Machine-learning estimates, not calculations

ML-r2SCAN+rVV10 predicts that a HfW2(111) [Fd-3m]/CaAg(010) [Cmcm] stack has an ideal work of separation (W_sep) of 2.56 J/m2.